Predictions of a model fitted to DFT for real and hypothetical materials.

amorphous ZrTiMgOx (Zr:Ti:Mg = 62:20:18) by ML-r²SCAN+rVV10 (remark: a learned potential made the glass) -> formation energy E_f -3.5 eV per atom
amorphous HfLaBiOx (Hf:La:Bi = 45:35:20) by ML-r²SCAN+rVV10 (remark: a learned potential made the glass) -> formation energy E_f -3.3 eV per atom
amorphous SiAlTiBOx (Si:Al:Ti:B = 70:14:10:6) by ML-r²SCAN+rVV10 (remark: a learned potential made the glass) -> formation energy E_f -3.0 eV per atom
amorphous Si0.295C0.474N0.232:H (5 at.% H, density 2.497 g/cm³) by ML-r²SCAN+rVV10 (remark: a learned potential made the glass) -> formation energy E_f -0.1 eV per atom
amorphous Zn63Sn22Hf15 oxide by ML-r²SCAN+rVV10 (remark: a learned potential made the glass) -> formation energy E_f -2.0 eV per atom
amorphous silicon boron titanium oxide (B/(Si+B+Ti) = 0.15, Ti/(Si+B+Ti) = 0.04) by ML-r²SCAN+rVV10 (remark: a learned potential made the glass) -> formation energy E_f -2.9 eV per atom
amorphous Ta–Sb–O (21 at.% Ta, 73 at.% Sb and 6 at.% O, density 2.535 g/cm³) by ML-r²SCAN+rVV10 (remark: a learned potential made the glass) -> formation energy E_f 0.0 eV per atom
amorphous TaTiSiOx (Ta:Ti:Si = 57:36:7) by ML-r²SCAN+rVV10 (remark: a learned potential made the glass) -> formation energy E_f -3.1 eV per atom
amorphous Hf58Si23Ti11La8 oxide by ML-r²SCAN+rVV10 (remark: a learned potential made the glass) -> formation energy E_f -3.5 eV per atom
amorphous Zn-In-Sn-O (cation ratio Zn:In:Sn = 42:32:26) by ML-r²SCAN+rVV10 (remark: a learned potential made the glass) -> formation energy E_f -1.7 eV per atom
amorphous Ti58Nb42 oxide by ML-r²SCAN+rVV10 (remark: a learned potential made the glass) -> formation energy E_f -3.1 eV per atom
amorphous Si86La14 oxynitride with 50% N by ML-r²SCAN+rVV10 (remark: a learned potential made the glass) -> formation energy E_f -2.1 eV per atom
amorphous Co–B–C (75 at.% Co, 20 at.% B and 5 at.% C) by ML-r2SCAN (remark: a learned potential made the glass) -> formation energy E_f 0.1 eV per atom
amorphous Zr–Ti (66 at.% Zr and 34 at.% Ti) by ML-r2SCAN (remark: a learned potential made the glass) -> formation energy E_f 0.1 eV per atom
amorphous Ta–B–H (37 at.% Ta, 60 at.% B and 3 at.% H, density 2.208 g/cm³) by ML-r²SCAN+rVV10 (remark: a learned potential made the glass) -> formation energy E_f -0.3 eV per atom
amorphous hafnium titanium oxide (Hf0.75Ti0.25O2) by ML-r²SCAN+rVV10 (remark: a learned potential made the glass) -> formation energy E_f -3.6 eV per atom
amorphous Ti–B (74 at.% Ti and 26 at.% B) by ML-r2SCAN (remark: a learned potential made the glass) -> formation energy E_f -0.2 eV per atom
amorphous LaSiPOx (La:Si:P = 51:42:7) by ML-r²SCAN+rVV10 (remark: a learned potential made the glass) -> formation energy E_f -3.4 eV per atom
amorphous Zr63Si20Ta10Y7 oxide by ML-r²SCAN+rVV10 (remark: a learned potential made the glass) -> formation energy E_f -3.5 eV per atom
amorphous AlSiYOx (Al:Si:Y = 46:41:13) by ML-r²SCAN+rVV10 (remark: a learned potential made the glass) -> formation energy E_f -3.2 eV per atom
amorphous Si–Se–S (27 at.% Si, 38 at.% Se and 35 at.% S) by ML-r²SCAN+rVV10 (remark: a learned potential made the glass) -> formation energy E_f -0.4 eV per atom
amorphous Sn61As19Zn12Ge8 oxide by ML-r²SCAN+rVV10 (remark: a learned potential made the glass) -> formation energy E_f -1.7 eV per atom
amorphous SiMgBOx (Si:Mg:B = 67:20:13) by ML-r²SCAN+rVV10 (remark: a learned potential made the glass) -> formation energy E_f -2.9 eV per atom
amorphous ZrSiZnOx (Zr:Si:Zn = 52:27:21) by ML-r²SCAN+rVV10 (remark: a learned potential made the glass) -> formation energy E_f -3.1 eV per atom